compound, space group, method, estimated E_gap [eV]
Sr₄Ge₄Mo₃Ru₈N, Cmcm, ML-r²SCAN, 0.00